These calculated values have been blurred a little, so none is exact.

Based on approximate r2SCAN+rVV10 with HSE06 band edges, the valence offset (film less substrate) for R3m BaTiO3(11-20) on Pnma SnS(100) is estimated at about -2.39 eV.
With exchange and correlation described by approximate r2SCAN+rVV10 with HSE06 band edges, the valence offset (film less substrate) for tetragonal Ba4As2O(001) grown on cubic Gd2O3(110) (remark: 4f levels left out) is about 3.53 eV.
With the approximate r2SCAN+rVV10 with HSE06 band edges functional, the valence offset (film less substrate) for cubic InAs(110) grown on monoclinic PbTi3O7(100) works out to 1.5 eV.
With exchange and correlation described by approximate r2SCAN+rVV10 with HSE06 band edges, the valence offset (film less substrate) for orthorhombic Y3GaO6(110) grown on tetragonal ZnF2(101) is 1.6 eV.
The entry for cubic InSb(110) grown on orthorhombic Sb2Se3(100) records the approximate r2SCAN+rVV10 with HSE06 band edges valence offset (film less substrate) as about 0.60 eV.
Q: What is the approximate r2SCAN+rVV10 with HSE06 band edges valence offset (film less substrate) for Pmc21 AlInN2(010) [wurtzite (10-10)] on Fm-3m LaN(100)? A: about -1.01 eV.
We report the approximate r2SCAN+rVV10 with HSE06 band edges valence offset (film less substrate) for cubic TmN(100) grown on tetragonal SnO2(100) (remark: 4f levels left out) as 3.25 eV.
Result for cubic BP(110) grown on cubic ZnSe(110), approximate r2SCAN+rVV10 with HSE06 band edges level, valence offset (film less substrate): 0.67 eV.
Note that the approximate r2SCAN+rVV10 with HSE06 band edges valence offset (film less substrate) for P-3m1 Pr2O2Se(01-11) on P-4m2 AlInP2(001) [zincblende (100)] (remark: 4f levels left out) is about -0.75 eV.
The value we adopt for the approximate r2SCAN+rVV10 with HSE06 band edges valence offset (film less substrate) of monoclinic La2Si2O7(001) grown on tetragonal MgF2(101) is 2.97 eV.
Estimated valence offset (film less substrate) for F-43m NbFeSb(110) on P63/mmc AgCoO2(10-10) (approximate r2SCAN+rVV10 with HSE06 band edges): 0.88 eV.
Entry for rhombohedral AlF3(11-20) grown on orthorhombic Sr3SiO(100): approximate r2SCAN+rVV10 with HSE06 band edges valence offset (film less substrate) = about -7.82 eV.
For a system consisting of tetragonal ZnGa2S4(100) grown on HfO2(010) (Pbca), the approximate r2SCAN+rVV10 with HSE06 band edges valence offset (film less substrate) is about 2.6 eV.
